# Values estimated by a neural network for known or invented materials (not first-principles results)

Crystal; Symmetry; Method; Result
CeGdSeI2O; P4mm; ML-r²SCAN+rVV10; mean electron mass 3.5 m_e
Sr2Sn7O16; R-3; ML-HSE06; electronic permittivity 3.55